Predictions of a model fitted to DFT for known or invented materials:

## CuGaPb₆S₄Se₄ (P2₁/m)
ML-r2SCAN meta-GGA results
mean lattice thermal conductivity with one isotope of each element at 300 K by the Boltzmann equation in r2SCAN: 0.56 W/(m K)

## NaO₂V (C2/m), T = 300 K
ML-r²SCAN+U results
isotopically pure lattice thermal conductivity: 16.2 W/(m K)

## BaFeO₇P₂ (P2₁/c), T = 300 K
ML-r²SCAN+U results
isotopically pure lattice thermal conductivity: 1.78 W/(m K)

## CGe₁₅O₃₆Pr₂Ta₂Ti₂ (P1̄), T = 300 K
ML-r2SCAN meta-GGA results
isotopically pure lattice thermal conductivity: 2.06 W/(m K)

## N₄TiZn₄ (P1̄)
ML-r2SCAN meta-GGA results
mean lattice thermal conductivity with one isotope of each element at 300 K by the Boltzmann equation in r2SCAN: 5.2 W/(m K)

## Cl₄RbRh (C2/c), T = 300 K
ML-r²SCAN+rVV10 results
isotopically pure lattice thermal conductivity: 0.89 W/(m K)

## PSbSnSr (Cc)
ML-r2SCAN meta-GGA results
mean lattice thermal conductivity with one isotope of each element at 300 K by the Boltzmann equation in r2SCAN: 1.04 W/(m K)

## KMo₂N₁₂NbS₆ (P6₃/mcm)
ML-r2SCAN meta-GGA results
mean lattice thermal conductivity with one isotope of each element at 300 K by the Boltzmann equation in r2SCAN: 6.3 W/(m K)

## GaInNa₂Sn₄ (I4₁/amd)
ML-r²SCAN+rVV10 results
mean lattice thermal conductivity with one isotope of each element at 300 K by the Boltzmann equation in r2SCAN: 0.92 W/(m K)

## CuGaIn₂K₂PtS₆ (Pc)
ML-r²SCAN+rVV10 results
mean lattice thermal conductivity with one isotope of each element at 300 K by the Boltzmann equation in r2SCAN: 0.73 W/(m K)

## Al₂InN₃ (Cmc2₁), temperature: 300
ML-r2SCAN meta-GGA results
mean lattice thermal conductivity with one isotope of each element at 300 K by the Boltzmann equation in r2SCAN: 63 W/(m K)

## CuZn2AlTe4 (I-42m), at 300 K
ML-r²SCAN+rVV10 results
isotopically pure lattice thermal conductivity: 12.3 W/(m K)

## Be₃Mg₂Mn₅O₃₀Pb₄Sn₆ (P1̄), T = 300 K
ML-r²SCAN+U results
isotopically pure lattice thermal conductivity: 2.51 W/(m K)

## Bi₂IO₄Y (P4/mmm), T = 300 K
ML-r2SCAN meta-GGA results
isotopically pure lattice thermal conductivity: 5.9 W/(m K)

## PdSeSi (Pca2₁), T = 300 K
ML-r²SCAN+rVV10 results
isotopically pure lattice thermal conductivity: 18.7 W/(m K)

## Al₂Ni₂O₅ (C2/c), T = 300 K
ML-r²SCAN+U results
isotopically pure lattice thermal conductivity: 19.3 W/(m K)

## zinc-blende ZnPo
ML-r²SCAN+rVV10 results
mean lattice thermal conductivity with one isotope of each element at 300 K by the Boltzmann equation in r2SCAN: 10.7 W/(m K)

## Ca3AsN (Pnma), at 300 K
ML-r2SCAN meta-GGA results
isotopically pure lattice thermal conductivity: 2.64 W/(m K)

## CaHCl (P4/nmm), at 300 K
ML-r2SCAN meta-GGA results
isotopically pure lattice thermal conductivity: 4.9 W/(m K)

## Mg₂P₃Sr₂ (P2₁3), T = 300 K
ML-r²SCAN+rVV10 results
isotopically pure lattice thermal conductivity: 2.46 W/(m K)

## AgBi₄Ir₃Rh₄Se₈SnTe₃ (R3), temperature: 300
ML-r²SCAN+rVV10 results
mean lattice thermal conductivity with one isotope of each element at 300 K by the Boltzmann equation in r2SCAN: 2.26 W/(m K)

## Ca₂Dy₁₄S₄₈SiSnTb₁₄ (R3), temperature: 300
ML-r2SCAN meta-GGA results
mean lattice thermal conductivity with one isotope of each element at 300 K by the Boltzmann equation in r2SCAN: 1.36 W/(m K)

## Ba₂GaO₂SbSe₃ (Amm2), T = 300 K
ML-r²SCAN+rVV10 results
isotopically pure lattice thermal conductivity: 1.42 W/(m K)

## Cd2ScTaO6 (Fm-3m)
ML-r2SCAN meta-GGA results
mean lattice thermal conductivity with one isotope of each element at 300 K by the Boltzmann equation in r2SCAN: 3.7 W/(m K)